compound, symmetry, system, method, remark, result
Nb5NiTe4Se2O6, Pm, -, ML-r2SCAN+rVV10, -, modulus of elasticity in shear 25.8 GPa
Pr8O7Br8, P-4m2, -, ML-r2SCAN, -, bulk modulus B 50.7 GPa
WB2/Ga2AsP(001) interface, -, -, ML-r2SCAN with HSE06 band edges, this method failed a lab check, ΦBn 0.95 eV
Hf3PdAl3 intermetallic, P6mm, -, "ML-r2SCAN, quasi-harmonic to first order", -, r²SCAN orientation-averaged coefficient of linear thermal expansion at 300 K 8.7 10⁻⁶/K
amorphous Ga7Si10Te50Se33, -, -, ML-r2SCAN with HSE06's shift, a learned potential made the glass; this method failed a lab check, predicted Tauc gap 0.81 eV
lanthanum platinum oxide La2PtO5, I4/mcm, (112) facet, ML-r2SCAN, -, work function 4.61 eV
NaBa4Pu3O12, C2/m, -, ML-r2SCAN+U+rVV10, -, modulus of elasticity in shear 46.4 GPa
Cu3Au(111) on SiO2(101) (α-cristobalite structure), -, -, ML-r2SCAN+rVV10, this method failed a lab check, interface separation energy 0.32 J m⁻²
mercury manganese chloride HgMnCl4, C2/c, -, ML-r2SCAN+rVV10, -, bulk modulus B 20.2 GPa
V6CoSi, Pm-3, -, ML-r2SCAN, -, plasma frequency ωp 2.82 eV
NdBIr2S3O15, P-421m, "(102) surface, from the bulk band edges", ML-r2SCAN, 4f levels left out, valence band maximum below the vacuum level 6.43 eV
Pb3W(PO4)6, R3, -, ML-r2SCAN+U, -, heat of formation -2.03 eV/atom
C26H38N4NiO4, P-1, -, ML-r2SCAN and r2SCAN+rVV10, -, total (electronic + ionic) dielectric constant 3.72
AlGaAs (43.75% Al)–InGaP (68.75% In) heterointerface on a (001) InP substrate, -, -, ML-HSE06 + SOC, this method failed a lab check, barrier height for holes going from Al0.4375Ga0.5625As to In0.6875Ga0.3125P 0.26 eV
strontium hafnium palladium silicide Sr2HfPd3Si4, P-4m2, -, ML-r2SCAN, -, bulk modulus B 99 GPa
La10Al3Ag10Ge2, P2/m, "neutral La vacancy, La-rich", ML-r2SCAN, -, E_form 2.17 eV